Estimates from a network trained on simulations for known or invented materials:

Formula & Symmetry & Case & Theory & Remark & (+1/0) CTL above the VBM [eV] \\
\hline
AgBe₂GaS₄ & I4̄2m & H interstitial defect & ML-HSE06 & further charges may be stable & 1.97 \\
polar orthorhombic ZrO$_{2}$ & - & O-site F (F$_{\mathrm{O}}$) & ML-HSE06 & further charges may be stable & 5.08 \\